Neural-network predictions for real and hypothetical materials (not first-principles results)

When 1L-Sb$_{2}$Te$_{3}$ supported on NbC(100) is calculated with ML-r2SCAN+rVV10, the work per unit area to rigidly separate the interface is 0.68 J m⁻².
We ran ML-r2SCAN on the (11$\bar{1}$) monoclinic C$_{2}$Ru$_{5}$ surface in C2/c, monoclinic and found that its E$_{vac}$ − E$_{F}$ is 4.61 eV.
We ran ML-r2SCAN+rVV10 with HSE06 band edges on hexagonal GaN(10$\bar{1}$0)/orthorhombic Ca$_{2}$Sn(100) and found that its VBM of GaN relative to Ca$_{2}$Sn is -2.46 eV.
We ran ML-r2SCAN on a-Hf$_{12.9}$Ta$_{11.2}$La$_{8.9}$O$_{67.1}$ (remark: a learned potential made the glass) and found that its ε(0) is 20.4.
When Pm-3m TbHg(100) on Pmn21 Cu2MgSiS4(110) is calculated with ML-r2SCAN+rVV10 (remark: this method failed a lab check), the W$_{sep}$ is 1.97 J m⁻².
We ran ML-HSE06 on hexagonal CoH$_{10}$Nb$_{2}$O$_{16}$Sb$_{2}$ in P6$_{3}$/mmc, hexagonal and found that its predicted band gap is 3.59 eV.
We ran ML-r2SCAN with HSE06 band edges on Mg incorporated on the Ga sublattice in monoclinic Ga$_{4}$GeO$_{8}$ in C2/m, monoclinic (remark: further charges may be stable) and found that its (0/-1) acceptor level above the valence band is 1.41 eV.
When the (101) monoclinic As$_{6}$CNi$_{3}$Tm$_{3}$Zr$_{3}$ surface in C2/c, monoclinic is calculated with ML-r2SCAN, the surface energy γ is 1.19 J m⁻².